- interface between HfIr<sub>3</sub> and InGaP<sub>2</sub>(001): ML-DFT-r2SCAN γ<sub>int</sub> 0.3 J/m2